compound; functional; VBO (film − the substrate) [eV]
Fm-3m MgS(100) on Ia-3 Sc2O3(100); ML-r²SCAN+rVV10 with HSE06 band edges; 1.60